Approximate values from a learned model for real and hypothetical materials (not first-principles results):

PdSc3 [Immm] was studied in ML-r2SCAN, where its highest plasma frequency ωp in any direction equals 4.41 eV. RhNbNi14 [Cmmm] was studied in ML-r2SCAN, where its highest plasma frequency ωp in any direction equals 4.02 eV. EuSi3 [I4/mmm] was studied in ML-r2SCAN, where its highest plasma frequency ωp in any direction equals 3.30 eV. InAgTe4 [C2/m] was studied in ML-r2SCAN+rVV10, where its highest plasma frequency ωp in any direction equals 3.30 eV. Bi8AlBa9 [P-62m] was studied in ML-r2SCAN+rVV10, where its highest plasma frequency ωp in any direction equals 1.84 eV. Within ML-r2SCAN, Ag2Y3N [Cmmm] is found to have a highest plasma frequency ωp in any direction of 3.77 eV. Au6Ag2Zn7Mn2 [I4/mmm] was studied in ML-r2SCAN, where its highest plasma frequency ωp in any direction equals 6.42 eV. Within ML-r2SCAN, BaNiPtGe2 [I-4m2] is found to have a highest plasma frequency ωp in any direction of 5.00 eV. Within ML-r2SCAN, Au2PdCa [Cmcm] is found to have a highest plasma frequency ωp in any direction of 5.27 eV. Within ML-r2SCAN, Zr3AgCu2 [P4/mmm] is found to have a highest plasma frequency ωp in any direction of 4.20 eV. Pt4Cu8Al6Ti3 [Pmm2] was studied in ML-r2SCAN, where its highest plasma frequency ωp in any direction equals 3.83 eV. Within ML-r2SCAN, Al2ZnAu8 [P-1] is found to have a highest plasma frequency ωp in any direction of 6.42 eV.